Approximate values: calculated results with some random noise added.

Within the approximate HSE06 hybrid DFT approximation, the dopant energy on the Ge sublattice deep inside Si0.5Ge0.5, relative to the primary interface site for Si0.5Ge0.5 on (001) Si with S substitution for either Ge or Si at the interface (2D concentration of 1.69×10¹⁴ atoms per cm²) (remark: the alloy is an ordered stand-in) takes the value 0.0 eV.
Applied to Si0.5Ge0.5 on (110) Si with Tl substitution for either Ge or Si at the interface (2D concentration of 1.19×10¹⁴ atoms per cm²) (remark: the alloy is an ordered stand-in), approximate r2SCAN meta-GGA gives the site energy w.r.t. the main interface site (substituting for Si, 1st Si0.5Ge0.5 atomic layer) as 0.1 eV.
Within the approximate HSE06 hybrid DFT approximation, the site energy when replacing a host atom in the second germanium atomic layer, with the main interface site taken as zero for Si0.5Ge0.5 on Ge(001) with a substitutional Be impurity (Ge or Si site) at the interface (2D concentration of 1.55×10¹⁴ atoms per cm²) (remark: the alloy is an ordered stand-in) takes the value 0.1 eV.
Going by approximate r2SCAN meta-GGA, the site energy when replacing a host atom in the second germanium atomic layer, with the main interface site taken as zero for Zn in place of Ge or Si at the interface of Si0.5Ge0.5 on Ge(001) (1.55×10¹⁴ per cm²) (remark: the alloy is an ordered stand-in) should be 0.1 eV.
If you need the energy change on moving from the main interface site to an interstitial site in the bulk of germanium for Cu_i at the Si0.5Ge0.5/Ge(001) heterointerface (2D concentration of 1.55×10¹⁴ atoms per cm²) (remark: another sort of site lies lower; the alloy is an ordered stand-in), approximate r2SCAN meta-GGA gives 0.47 eV.
Result for substitutional Te on Ge or Si sites at the Ge/Si(110) interface (2D concentration of 1.59×10¹⁴ atoms per cm²), approximate HSE06 hybrid DFT level, energy with respect to the main interfacial site when replacing Ge in the germanium interior: -0.1 eV.
This section concerns O substituting for N at the Al0.25Ga0.75N/GaN(0001) heterointerface (2D concentration of 2.85×10¹⁴ atoms per cm²), whose substitutional impurity energy on the nitrogen site in the second atomic plane of GaN, referenced to the principal interface site in approximate HSE06 hybrid DFT is about 0.09 eV.
System: Na_i at the Si0.75Ge0.25/Si(001) heterointerface (2D concentration of 1.69×10¹⁴ atoms per cm²) (remark: the alloy is an ordered stand-in); functional: approximate HSE06 hybrid DFT; energy of an interstitial at the interface relative to the main interface site: about 0.03 eV.
Within approximate r2SCAN meta-GGA, the site energy w.r.t. the main interface site (substituting for Ga, 1st GaN atomic layer) for substitutional Be on the Al or Ga site at the AlN/GaN(0001) heterointerface (2D concentration of 2.85×10¹⁴ atoms per cm²) comes to 0.0 eV.
The approximate HSE06 hybrid DFT prediction for the energy with respect to the main interfacial site when replacing Ge in the germanium interior of Si0.5Ge0.5 on Ge(001) with a substitutional B impurity (Ge or Si site) at the interface (2D concentration of 1.55×10¹⁴ atoms per cm²) (remark: the alloy is an ordered stand-in) is -0.01 eV.
Result for substitutional Fe on the Al or In site at the In0.5Al0.5As/InP(001) heterointerface (2D concentration of 1.43×10¹⁴ atoms per cm²), approximate HSE06 hybrid DFT level, dopant energy on the Al sublattice deep inside In0.5Al0.5As, relative to the primary interface site: about 0.13 eV.
